# Machine-learning estimates for possibly hypothetical materials (not first-principles results)

formula & symmetry & method & E$_{f}$ [eV/atom] \\
\hline
monoclinic CErS$_{2}$Y$_{4}$ & P2/m, No. 10 & ML-r2SCAN & -1.33 \\
Ga2TlNaTe3 & C2/m, monoclinic & ML-r²SCAN+rVV10 & -0.57 \\